Surrogate-model predictions

ML-predicted r2SCAN+rVV10 gives I4/mmm MoSi2(101) on Fm-3m Rh(110) a work of separation of 5.38 J m⁻².

ML-predicted r2SCAN+rVV10 predicts that P6_3mc InN(10-10) on an I-42d MgGeAs2(100) substrate has a work of separation of 1.57 J m⁻².

ML-predicted r2SCAN+rVV10 gives P63/mcm Ti5Si3(10-10) on I-43d Bi4Ge3O12(110) (remark: this method failed a lab check: work of separation) a work of separation of 3.36 J m⁻².

ML-predicted r2SCAN+rVV10 gives Fd-3m NdMg2(111) on Fd-3m ScNi2(111) a work of separation of 2.9 J m⁻².

ML-predicted r2SCAN+rVV10 gives I4/mmm In(001) on a F-43m InP(110) substrate (remark: this method failed a lab check: work of separation) a work of separation of 0.92 J m⁻².

ML-predicted r2SCAN+rVV10 gives Pnma CaMnO3(010) on a P2/c YTaO4(001) substrate a work of separation of 2.15 J m⁻².

ML-predicted r2SCAN+rVV10 gives R-3m KLaO2(10-14) on a P4/nmm SrTiN2(001) substrate a work of separation of 1.51 J m⁻².

ML-predicted r2SCAN+rVV10 gives Cmcm CaTi2O4(001) on Fm-3m RbCl(100) (remark: this method failed a lab check: work of separation) a work of separation of 0.83 J m⁻².

ML-predicted r2SCAN+rVV10 predicts that Fm-3m Yb(100) on an Im-3m Na(100) substrate has a work of separation of 0.72 J m⁻².

ML-predicted r2SCAN+rVV10 gives P6_3/mmc TiSe(10-10) on a R-3m RbTbSe2(10-11) substrate (remark: this method failed a lab check: work of separation) a work of separation of 0.4 J m⁻².

ML-predicted r2SCAN+rVV10 predicts that P4/mmm FePd(001) on a P-43m Cu3NbSe4(100) substrate (remark: this method failed a lab check: work of separation) has a work of separation of 2.09 J m⁻².

ML-predicted r2SCAN+rVV10 gives Pnma SrCaGe(001) on a R-3m KLaTe2(0001) substrate a work of separation of 0.65 J m⁻².